{"compound": "tetragonal Sr₂HgPtN", "space_group": "P4/mmm", "method": "ML-r²SCAN", "elastic constant (C66) [GPa]": 19.7}